None of the values below was calculated or measured; each is a machine-learned estimate of what the named method would yield. Some random noise has been added.

Q: What is the ML-predicted r2SCAN+rVV10 work of adhesion (energy per area to part the interface into relaxed surfaces, leaving the impurity where the energy is lower) for rock salt-type KCl(001) coated with Ir(111), with an amount of Si equivalent to 0.33 ML at the boundary (remark: this method failed a lab check: a work of adhesion's change between two substrates)? A: 0.4 J/m².
The value we adopt for the ML-predicted r2SCAN+rVV10 separation energy per unit area (after relaxation, impurity kept on the side that minimizes the energy) of Pd(111) on Pt-ended delafossite-type PtCoO2(0001) with an amount of O equivalent to 0.57 ML where the two meet (remark: this method has passed no lab check, and failed one on pairs that react) is 3.3 J/m².
At the ML-predicted r2SCAN+rVV10 level, the interfacial work of separation (both surfaces relaxed, impurity retained by the one that binds it more strongly) for the RuAl(110)/YAlO3(100) (orthorhombic perovskite structure) boundary decorated with Cr at 10.5 atoms per nm² (remark: this method failed a lab check: a work of adhesion's change between two substrates) is 1.9 J/m².
Method: ML-predicted r2SCAN+rVV10; property: relaxed work of separation (impurity left on the energetically preferred surface); structure: the Al(111)/calcium hexaboride-type LaB6(111) interface after the addition of F at 1/3 monolayer coverage (remark: this method has passed no lab check, and failed one on pairs that react); value: 0.9 J/m².
For reference, the ML-predicted r2SCAN relaxed interfacial work of separation for the Ag(111)-on-B-ended aluminium diboride-type TiB2(0001) interface carrying H at a dose of 5.4e14 cm^-2 (remark: not checked against measurements) is about 1.3 J/m².
Question: For the Ga(010)/bixbyite-type Y2O3(110) junction incorporating an amount of O equivalent to 1/2 ML (remark: this method failed a lab check: a work of adhesion's change between two substrates), what is the work of separation (relaxed separated slabs minus the joined interface, per unit area, with the impurity on its preferred side) in ML-predicted r2SCAN+rVV10? Answer: 2.18 J/m².
Our ML-predicted r2SCAN+rVV10 estimate of the interfacial work of separation (both surfaces relaxed, impurity retained by the one that binds it more strongly) for Tl(0001) in contact with NbB(111) (CrB structure) across an interface containing C at a coverage of 0.88 ML (remark: this method has passed no lab check, and failed one on pairs that react) is 0.88 J/m².
The ML-predicted r2SCAN+rVV10 value of the work of separation (relaxed separated slabs minus the joined interface, per unit area, with the impurity on its preferred side) for the Zn(0001)/TiO2(110) (rutile structure) interface after the addition of Cr at 0.15 monolayer coverage (remark: this method failed a lab check: a work of adhesion's change between two substrates) is about 1.12 J/m2.
Evaluating the film-substrate work of separation (including relaxation, with the impurity remaining on the surface where it is more stable) for Os(0001) deposited over 8.0 atoms of H per square nanometre on ZnO(10-10) (wurtzite structure) (remark: not checked against measurements) with ML-predicted r2SCAN gives 0.8 J/m2.
Property: relaxed adhesion energy (work per area to split the interface, minimized over which surface keeps the impurity); system: Ag(111) on ReB2(11-20) (rhenium diboride structure) with 1.1e15 Si atoms per square centimetre where the two meet (remark: not checked against measurements); ML-predicted r2SCAN value: 1.0 J/m2.
Estimated work of separation after relaxation for the Al3Sc(111)/rhombohedral oxyfluoride-type YOF(0001) boundary decorated with 3.5e14 Ti atoms per square centimetre (remark: this method failed a lab check: a work of adhesion's change between two substrates) (ML-predicted r2SCAN+rVV10): 0.91 J/m2.
